Task: estimate the ML-r2SCAN+rVV10 result for Na2In2GeSe6 [Cc, #9].
Answer: static k value 10

Q: What does ML-DFT-r2SCAN give for ThHf2S6 (thorium hafnium sulfide) [P2_1/c, #14] (remark: without LO-TO splitting)?
A: The highest phonon wavenumber at q = 0 (without LO–TO splitting) is 368 cm^-1.

Q: What does ML-r2SCAN+rVV10 give for YZn (110) deposited on Cs2PtCl6 (100), coincidence cell 2 (remark: this method failed a lab check)?
A: The work of separation per unit area is 0.7 J/m^2.

Task: estimate the ML-DFT-r2SCAN result for Pd in Al at 900 K.
Answer: grain boundary segregation free energy -0.4 eV

Q: What does ML-r2SCAN+rVV10 with HSE06 band edges give for the point defect Hg_Cd in HgCdTe2 (mercury cadmium telluride) [P-4m2, #115] (in the growth that favours it most) (remark: further charges may be stable)?
A: The defect formation energy at mid-gap is 0.0 eV.

Task: estimate the ML-DFT-r2SCAN result for Dy3CuGaS7 [P63].
Answer: shear modulus of elasticity 31 GPa

Task: estimate the ML-DFT-HSE06 result for Cd2In2Sn4Se2S11 [P-1, #2].
Answer: estimated band gap 1.7 eV

Q: What does ML-r2SCAN+U give for C12H9Cl2N3O4 [P-1, #2] (remark: without LO-TO splitting)?
A: The highest phonon wavenumber at q = 0 (without LO–TO splitting) is 3153 cm^-1.

Q: What does ML-r2SCAN+rVV10 give for amorphous SiTiCaOxNy (Si:Ti:Ca = 69:19:12, O:N = 37:63) (remark: a learned potential made the glass)?
A: The mass density is 3.1 g/cm^3.

Task: estimate the ML-r2SCAN, quasi-harmonic to first order result for GaVO4 [Pnc2].
Answer: α_V/3 at 300 K (r2SCAN) 9 10⁻⁶/K

Q: What does ML-DFT-HSE06 give for F on O's site in MoO3 [Pna21] (remark: further charges may be stable)?
A: The trap level E_t − E_v (+/0) is 2.8 eV.

Q: What does ML-DFT-r2SCAN give for the ScIr–GaN (0001) interface?
A: The areal energy density of the interface is 1.3 J/m^2.